Y5Ge3 on diamond(001)
functional: ML-r²SCAN
interface energy: 3.54 J/m²

PtIn2 on InAlAs2(001)
functional: ML-r²SCAN
interface energy: 0.94 J/m²

ErSi–6H-SiC (000-1) interface
functional: ML-r²SCAN
interface energy: 2.06 J/m²

ZrOs on Si(001)
functional: ML-r²SCAN
interface energy: 0.71 J/m²

Ta2Ni–AlAs (110) interface
functional: ML-r²SCAN
interface energy: 1.09 J/m²

YSn3–CdS (000-1) interface
functional: ML-r²SCAN
interface energy: -0.84 J/m²

Zr2Ga–GaN (0001) interface
functional: ML-r²SCAN
interface energy: -1.28 J/m²

ScCu2Ga–3C-SiC (100) interface
functional: ML-r²SCAN
interface energy: 1.45 J/m²

NiSb on GaSb(001)
functional: ML-r²SCAN
interface energy: 0.77 J/m²

ScNiSi–Si (100) interface, with segregated B
functional: ML-r²SCAN
interface energy: 0.92 J/m²

NiGa–SiGe (110) interface
functional: ML-r²SCAN
interface energy: 0.73 J/m²

Ti5Ge3–Ga2AsSb (001) interface
functional: ML-r²SCAN
interface energy: 0.53 J/m²

Mo2C–diamond (110) interface
functional: ML-r²SCAN
interface energy: 4.41 J/m²

RhO2–ZnTe (001) interface
functional: ML-r²SCAN
interface energy: -1.25 J/m²

Mo3S4–Cd2SeTe (001) interface
functional: ML-r²SCAN
interface energy: 0.54 J/m²

Pt2Sn3 on 4H-SiC(0001)
functional: ML-r²SCAN
interface energy: 1.36 J/m²

ScNi2–AlN (10-10) interface
functional: ML-r²SCAN
interface energy: 1.61 J/m²

PtSi–ZnTe (001) interface
functional: ML-r²SCAN
interface energy: 0.83 J/m²

ErGa3–GaN (000-1) interface
functional: ML-r²SCAN
interface energy: 0.77 J/m²

ScIn3 on Ge(111)
functional: ML-r²SCAN
interface energy: 0.42 J/m²

Lu3Si5–AlGaSb2 (001) interface
functional: ML-r²SCAN
interface energy: 0.42 J/m²

ScH2 on N-terminated diamond(111)
functional: ML-r²SCAN
interface energy: 3.44 J/m²

PtGa2–InGaAs2 (001) interface
functional: ML-r²SCAN
interface energy: 0.85 J/m²

ScPd2Ga–InGaP2 (001) interface
functional: ML-r²SCAN
interface energy: 0.31 J/m²

Tm–ZnO (000-1) interface
functional: ML-r²SCAN
interface energy: -7.10 J/m²

Ca2N on Si(111), with segregated In
functional: ML-r²SCAN
interface energy: -0.02 J/m²

Mo3P–SiGe (100) interface
functional: ML-r²SCAN
interface energy: 1.13 J/m²

Ru–InGaAs2 (001) interface
functional: ML-r²SCAN
interface energy: 1.24 J/m²

ZrRh3–InAlAs2 (110) interface
functional: ML-r²SCAN
interface energy: 0.30 J/m²

FeZn13–In2AsP (001) interface
functional: ML-r²SCAN
interface energy: 0.66 J/m²

Mo2C–Si (110) interface, with segregated Li
functional: ML-r²SCAN
interface energy: 0.87 J/m²

LaZn5–Si (100) interface
functional: ML-r²SCAN
interface energy: 0.69 J/m²